# Output of a DFT surrogate (not calculations)

[ML-r2SCAN] SnRu2Y2 in C2/c, #15: reflectance (633 nm) = 55 %
[ML-r2SCAN] V2Ti2NiN3 in P-3m1, #164: mean sound speed = 5.3 km/s
[ML-r2SCAN] IrZrY in I41/a, #88: reflectance (650 nm) = 49 %
[ML-r2SCAN] Sr8AuIn2 in C2/m: sunlight absorbed by an opaque piece = 44 %